Compound & Space group & Functional & Predicted smallest direct gap [eV] \\
\hline
C$_{11}$H$_{11}$Cl$_2$P$_2$Sb & #11 & ML-HSE & 3.7 \\
SrSc$_2$SiO$_6$ & #14 & ML-HSE & 5.8 \\
RbScMo2O8 & P-3m1 & ML-HSE & 5.2 \\
Tl$_2$Ni(SeO$_3$)$_2$ & #12 & ML-r2SCAN+U+rVV10 & 2.3 \\
RaMnV$_2$O$_8$ & #12 & ML-r2SCAN+U & 2.4 \\
Fe$_7$Mo$_3$Te$_{18}$ & #132 & ML-r2SCAN+U & 0.4 \\
Ca$_{15}$Te$_4$P$_6$O$_2$ & #63 & ML-HSE & 1.9 \\
CdTi(BiO3)2 & R-3 & ML-HSE & 4.0 \\
KGdCuO$_3$ & #12 & ML-r²SCAN & 1.3 \\
Gd$_2$Ti$_4$O$_{11}$ & #15 & ML-HSE & 4.9 \\
Rb$_2$Sr$_2$PuO$_6$ & #12 & ML-r²SCAN & 1.0 \\
V$_2$Cd$_2$Ga$_2$O$_9$ & #37 & ML-r2SCAN+U & 1.4 \\
CsIn3As2Te2 & I-4m2 & ML-r2SCAN+rVV10 & 0.6 \\
Li3V4CoO11 & R3m & ML-HSE & 2.2 \\
AgHgI$_2$ & #2 & ML-HSE06+D3 & 2.6 \\
CrTaO$_4$ & #141 & ML-HSE & 3.6 \\
CsLiMnSe$_3$ & #63 & ML-r2SCAN+rVV10 & 0.4 \\
TlAgSrF6 & P42nm & ML-r²SCAN & 1.4 \\
AsTeCl & #160 & ML-HSE & 1.8 \\
ordered Al$_{0.6}$Ga$_{0.4}$As$_{0.6}$P$_{0.4}$ & #216 & ML-HSEsol & 2.3 \\
ZnMoO$_3$ & #2 & ML-r2SCANh & 1.4 \\
Sr$_3$AgPb$_6$Cl$_{19}$ & #1 & ML-HSE & 4.4 \\
ordered ScAsTe$_{0.5}$Se$_{1.5}$ & #8 & ML-HSE & 1.0 \\
Mg$_2$NiVO$_6$ & #1 & ML-HSE & 1.8 \\